Estimates for ideal, clean interfaces

Compound & Theory & Remark & Result \\
\hline
Si$_3$N$_4$(0001) (α-silicon nitride structure)–CoAl(110) interface & estimated r²SCAN+rVV10 & this method failed its lab check & ideal work of separation (W$_{sep}$) 2.35 J/m² \\
Pnma LaGaO3(110) on C2/c Nb2O5(100) & estimated r²SCAN+rVV10 & - & separation work 1.6 J/m² \\
tetragonal BaTiO$_3$(100) on top of rhombohedral CaUO$_4$(01$\bar{1}$2) & estimated r²SCAN+rVV10 & - & separation work 1.01 J/m² \\
orthorhombic CaTi$_2$O$_4$(010) on top of trigonal Hf$_2$N$_2$S(01$\bar{1}$1) & estimated r²SCAN+rVV10 & this method failed a lab check: work of separation & separation work 2.08 J/m² \\